Estimates, from a fitted model

ML-estimated band gap [eV]
Sr2CrO5 1.80
Li<sub>5</sub>Sn<sub>2</sub>B<sub>7</sub>S<sub>15</sub> 2.72
Zr<sub>0.95</sub>Cu<sub>0.05</sub>O<sub>2</sub> 4.11
Mg<sub>0.0051</sub>Fe<sub>0.1649</sub>ZrSe<sub>2</sub> 0.47
Ta0.2Nb0.8NS 1.27
EuInO<sub>3</sub> 3.16
K<sub>2</sub>In<sub>3</sub>CuS<sub>6</sub> 2.05
RbTe<sub>5</sub>Ag<sub>9</sub> 0.45
SnTi0.94Sr0.06O4 3.45
Na<sub>3</sub>GaO<sub>3</sub> 3.99
Bi2.5La0.5PO7 3.36
Tl<sub>2</sub>TeBr<sub>5.76</sub>Cl<sub>0.24</sub> 2.09
ScAl2CoO6 3.03
Zn<sub>0.91</sub>Cd<sub>0.09</sub>Te 2.20
Na<sub>12</sub>Zn<sub>3</sub>Si<sub>6</sub>P<sub>2</sub>Se<sub>26</sub> 2.59
Cu<sub>2</sub>Zn<sub>0.46</sub>Cd<sub>0.54</sub>SnS<sub>4</sub> (I-4, tetragonal) 1.38
Rb<sub>4</sub>PbI<sub>6</sub> 3.24
La<sub>2</sub>As<sub>2</sub>Ti<sub>3</sub>O<sub>12</sub> 3.29
SrZn<sub>0.9</sub>Mn<sub>0.1</sub>SO (P6<sub>3</sub>mc, hexagonal) 3.02
Rb<sub>2</sub>Pd<sub>4</sub>O<sub>9</sub> 1.31
KDyGeS4 (P21) 3.13
Dy<sub>2</sub>YTl<sub>3</sub>Se<sub>6</sub> 1.47
GaCrO3 3.14
CaOSSr 4.35
Cs<sub>4</sub>PdBi<sub>2</sub>Cl<sub>12</sub> (C2/m, monoclinic) 1.85
Cs<sub>2</sub>NiBr<sub>2</sub>Cl<sub>1.8</sub>F<sub>0.2</sub> 2.60
Te0.9Se0.1 0.47
CuZn<sub>0.94</sub>Mn<sub>0.06</sub>SO 1.46
CrSeCl 1.42
CrBi2RuO6 0.89
Zn<sub>0.4</sub>Mg<sub>0.6</sub>Ga<sub>2</sub>O<sub>4</sub> 4.84
S<sub>4</sub>Yb<sub>2</sub>Zn (Fd-3m, cubic) 2.44